# A fitted model's guesses for possibly hypothetical materials

At the ML-r2SCAN level, amorphous Sb74La26 oxide (remark: a learned potential made the glass) shows a predicted E_g including tail states of 2.82 eV. According to ML-r2SCAN, amorphous Sr₀.₅₆Si₀.₄₂Sc₀.₀₂O₁.₄₃ (remark: a learned potential made the glass) has a predicted E_g including tail states of 4.11 eV.